A fitted model's guesses for real and hypothetical materials:

Task: estimate the ML-DFT-r2SCAN result for triclinic YMgAs2 (P1).
Answer: resistivity at 300 K 74 μΩ cm

Task: estimate the ML-DFT-r2SCAN result for rhombohedral NaZr6C2 (R-3c).
Answer: resistivity at 300 K 86 μΩ cm